Surrogate-model predictions

{"compound": "hexagonal lanthanum sesquioxide", "system": "defect pair of substitutional Ge on the La site and substitutional Ta on the La site", "method": "estimated HSE06", "binding energy E_b (Ge_{La}′′′ + Ta_{La}^• ⇌ (Ge_{La}-Ta_{La})′′, energy released on pairing) [eV]": 0.99}
{"compound": "monoclinic hafnium(IV) oxide", "system": "defect pair of substitutional Re on the Hf site and interstitial N", "method": "estimated HSE06", "binding energy E_b (Re_{Hf}^× + N_{i}′′′ ⇌ (Re_{Hf}-N_{i})′′′, energy released on pairing) [eV]": 0.58}
{"compound": "aluminium arsenide", "space_group": "F-43m, no. 216", "system": "Ru_{i} diffusion, zinc-blende, charge state 0", "method": "ML-predicted HSE06", "migration barrier [eV]": 1.1}
{"compound": "rock salt magnesium monoxide", "system": "defect pair of substitutional In on the Mg site and interstitial F", "method": "ML-estimated HSE06", "binding energy E_b (In_{Mg}^• + F_{i}′ ⇌ (In_{Mg}-F_{i})^×, energy released on pairing) [eV]": 0.53}
{"compound": "monoclinic zirconium(IV) oxide", "space_group": "P21/c, no. 14", "system": "defect pair of substitutional Ba on the Zr site and substitutional Si on the Zr site", "method": "estimated HSE06", "remark": "shallow levels aren't counted", "charge-state transition level (0/-2) referenced to the VBM [eV]": 1.89}
{"compound": "alpha-quartz silicon(IV) oxide", "system": "defect pair of substitutional Nb on the Si site and substitutional Sc on the Si site", "method": "ML-estimated HSE06", "remark": "shallow levels aren't counted", "charge-state transition level (+1/0) referenced to the VBM [eV]": 0.79}
{"compound": "wurtzite gallium mononitride", "system": "defect pair of substitutional Te on the N site and interstitial Be", "method": "ML-estimated HSE06", "binding energy E_b (neutral defects, energy released on pairing) [eV]": -0.11}
{"compound": "red copper oxide", "space_group": "Pn-3m, no. 224", "system": "defect pair of substitutional Ga on the Cu site and interstitial Li", "method": "surrogate HSE06", "binding energy E_b (Ga_{Cu}^× + Li_{i}^• ⇌ (Ga_{Cu}-Li_{i})^•, energy released on pairing) [eV]": 0.12}
{"compound": "zinc blende ZnSe", "system": "defect pair of substitutional Si on the Se site and a vacancy on the Se sublattice", "method": "ML-estimated HSE06", "remark": "shallow levels aren't counted", "charge-state transition level (+2/+1) referenced to the VBM [eV]": 0.49}
{"compound": "zinc blende gallium monoarsenide", "system": "defect pair of substitutional Ni on the Ga site and interstitial vanadium", "method": "ML-HSE06", "binding energy E_b (Fermi energy at the conduction band edge, energy released on pairing) [eV]": 0.43}
{"compound": "zinc-blende CdTe", "space_group": "F-43m", "system": "C on Te's site next to Cl on Te's site", "method": "ML-HSE06", "remark": "shallow levels aren't counted", "charge-state transition level (+1/-1) referenced to the VBM [eV]": 0.29}
{"compound": "zinc monoxide", "space_group": "P63mc, no. 186", "system": "O-vacancy-assisted migration of O-site P, wurtzite, charge state +1", "method": "estimated r2SCAN", "migration barrier [eV]": 1.71}